Estimates from a network trained on simulations for real and hypothetical materials (not first-principles results)

ML-r2SCAN run on Rh16Co8Fe4HfY3 in I-4m2 finished: σ_abs/V for a small spherical nanoparticle in water at λ = 700–1350 nm = 3.68 μm²/μm³
ML-r2SCAN+rVV10 run on Li5SnTe5 (lithium tin telluride) in C2/m finished: σ_abs/V for a small spherical nanoparticle in water at λ = 700–1350 nm = 10.4 μm²/μm³
ML-r2SCAN run on Hf3Ir2GeZnGa2 in Amm2 finished: σ_abs/V for a small spherical nanoparticle in water at λ = 700–1350 nm = 4.37 μm²/μm³
ML-r2SCAN run on intermetallic YCu3Zn in I4mm finished: σ_abs/V for a small spherical nanoparticle in water at λ = 700–1350 nm = 2.47 μm²/μm³
ML-r2SCAN run on BaPtPb2Ge (barium platinum lead germanide) in I4mm finished: σ_abs/V for a small spherical nanoparticle in water at λ = 700–1350 nm = 5.58 μm²/μm³
ML-r2SCAN run on NbOB in I4mm finished: σ_abs/V for a small spherical nanoparticle in water at λ = 700–1350 nm = 4.30 μm²/μm³
ML-r2SCAN run on intermetallic Nb2PdPt in Cmmm finished: σ_abs/V for a small spherical nanoparticle in water at λ = 700–1350 nm = 3.56 μm²/μm³
ML-r2SCAN run on ScZrPt2 in Amm2 finished: σ_abs/V for a small spherical nanoparticle in water at λ = 700–1350 nm = 5.74 μm²/μm³
ML-r2SCAN run on Sc6Si2Te3S in C2/m finished: σ_abs/V for a small spherical nanoparticle in water at λ = 700–1350 nm = 6.52 μm²/μm³
ML-r2SCAN run on intermetallic SrIn3 in Pm-3m finished: σ_abs/V for a small spherical nanoparticle in water at λ = 700–1350 nm = 2.14 μm²/μm³
ML-r2SCAN run on intermetallic FeMnRh2 in P4/mmm finished: σ_abs/V for a small spherical nanoparticle in water at λ = 700–1350 nm = 3.52 μm²/μm³
ML-r2SCAN run on La3AlGe (lanthanum aluminum germanide) in Fmmm finished: σ_abs/V for a small spherical nanoparticle in water at λ = 700–1350 nm = 4.42 μm²/μm³
ML-r2SCAN run on intermetallic Sr2In2Zn15 in R-3m finished: σ_abs/V for a small spherical nanoparticle in water at λ = 700–1350 nm = 2.69 μm²/μm³
ML-r2SCAN run on MgMnIr2 in P4/mmm finished: σ_abs/V for a small spherical nanoparticle in water at λ = 700–1350 nm = 4.53 μm²/μm³
ML-r2SCAN run on Y3PdGa3Ge2 in P-62m finished: σ_abs/V for a small spherical nanoparticle in water at λ = 700–1350 nm = 4.39 μm²/μm³
ML-r2SCAN run on intermetallic Al2Cr8Ga4Fe3 in Cmmm finished: σ_abs/V for a small spherical nanoparticle in water at λ = 700–1350 nm = 3.89 μm²/μm³
ML-r2SCAN run on intermetallic Sc5ZnCu6 in Fmmm finished: σ_abs/V for a small spherical nanoparticle in water at λ = 700–1350 nm = 7.44 μm²/μm³
ML-r2SCAN run on Rh4Ga3Ge (rhodium gallium germanide) in I4/mmm finished: σ_abs/V for a small spherical nanoparticle in water at λ = 700–1350 nm = 7.07 μm²/μm³
ML-r2SCAN run on TbCa2Si2 in P6/mmm finished: σ_abs/V for a small spherical nanoparticle in water at λ = 700–1350 nm = 5.34 μm²/μm³
ML-r2SCAN run on Pd2Zn10Al2Y5Sr5 in R3m finished: σ_abs/V for a small spherical nanoparticle in water at λ = 700–1350 nm = 5.75 μm²/μm³
ML-r2SCAN+rVV10 run on EuLa2SnN (europium lanthanum tin nitride) in P4/mmm finished: σ_abs/V for a small spherical nanoparticle in water at λ = 700–1350 nm = 7.02 μm²/μm³
ML-r2SCAN run on RuIn2Al in Cmcm finished: σ_abs/V for a small spherical nanoparticle in water at λ = 700–1350 nm = 5.36 μm²/μm³
ML-r2SCAN run on Rh2Sr2Ge2N in C2/m finished: σ_abs/V for a small spherical nanoparticle in water at λ = 700–1350 nm = 7.60 μm²/μm³
ML-r2SCAN run on intermetallic InGa2SnRu4 in Pmma finished: σ_abs/V for a small spherical nanoparticle in water at λ = 700–1350 nm = 10.7 μm²/μm³